Approximate values: calculated results with some random noise added.

The table lists the approximate DFT-r2SCAN intergranular segregation free energy for Ni alloyed with P (T = 450 K) as about -0.9 eV.
Density functional theory with approximate DFT-HSE06 puts the association energy (positive = bound) for neutral pair from neutral constituents for the complex formed by Mg replacing In and Cd replacing In in zinc-blende InP (F-43m) (remark: the host may rearrange around Cd_In–Mg_In(0)) at 0.06 eV.
Modelling Mo0.25W0.75S2 on PtTeS with approximate r²SCAN+rVV10 with HSE06 band edges, one finds that the conduction band discontinuity ΔEc (positive if higher in Mo0.25W0.75S2) is 1.06 eV.
If you need the association energy (positive = bound) for neutral pair from neutral constituents for the complex formed by Si replacing Hf and Ga replacing Hf in ordered Hf0.5Zr0.5O2 (Pc, chemically ordered alloy), approximate DFT-HSE06 gives about 0.50 eV.
The association energy (positive = bound) for F_O^+1 + V_Si^-2 → (F_O-V_Si)^-1 obtained with approximate DFT-HSE06 for the complex formed by a Si vacancy and F replacing O in α-quartz SiO2 (P3221) (remark: the host may rearrange around v_Si(-2)) is about 4.95 eV.
Property: association energy (positive = bound) for neutral pair from neutral constituents; system: the complex formed by Sr replacing Hf and Sc replacing Hf in HfO2 (hafnium oxide) (Pca21); approximate DFT-HSE06 value: about 1.0 eV.
For Cu alloyed with Nb (T = 500 K), approximate DFT-r2SCAN gives the E_seg,min as -1.2 eV.
For N on O's site in HfZrO4 (Pc, an ordered alloy), the metastable transition level (+4/+3) above Ev at the approximate DFT-HSE06 level of theory is 0.73 eV.
Modelling a Σ13(510) grain boundary in Mo with S in hole 1 and O in hole 2, in a 2-fold cell with approximate r²SCAN (Ansatz, relaxing), one finds that the segregation energy per defect is about -2.59 eV.
This section concerns B on Si's site next to a vacancy of N in Si2N2O (Cmc21) (remark: B_Si–v_N can rearrange into a lower defect; v_N can rearrange into a lower defect), whose association energy (positive = bound) for Fermi energy at the conduction band edge in approximate DFT-HSE06 is about -1.70 eV.
In the case of Si0.5Ge0.5 contacted by an amorphous Ti0.33(Si,Ge)0.67 film incorporating boron on silicon site 2 (adjacent to 2 Ti, 3 Ge and 1 Si, sample 3), the E_seg (bulk → site) from approximate HSE06+SOC is -0.60 eV.
Entry for Sc vacancy in cubic Sc2O3 (Ia-3): approximate DFT-HSE06 metastable triple acceptor level (−2/−3) below Ec = 4.3 eV.
The short answer is that the approximate DFT-r2SCAN upper bound on the 3D migration barrier for vacancy-assisted diffusion of substitutional O on C sites in SiC (P63mc, 4H, q=0) is 5.31 eV.
Within the approximate DFT-r2SCAN approximation, the activation energy of diffusion for vacancy-assisted diffusion of substitutional Ge on Ni sites in Ni (Fm-3m, fcc) takes the value 2.21 eV.
Entry for the complex formed by antisite Si on the C sublattice and Sc replacing Si in 4H-SiC: approximate DFT-HSE06 association energy (positive = bound) for neutral pair from neutral constituents = about 0.42 eV.
With approximate r²SCAN+rVV10 with HSE06 band edges, the valence band discontinuity ΔEv (positive if higher in BaTiO3) for P4mm BaTiO3(100)/Fd-3m ZnCr2O4(100) is 0.59 eV.
For reference, the approximate DFT-r2SCAN barrier to long-range migration in three dimensions for diffusion of interstitial Br in GaAs (gallium arsenide) (F-43m, zinc-blende, q=-1) is about 0.27 eV.
With approximate DFT-HSE06, the migration energy for two-dimensional diffusion in the (0 0 1) plane for diffusion of interstitial Zn in MoS2 (molybdenum sulfide) (P63/mmc, bulk 2H, q=+2) is about 0.58 eV.
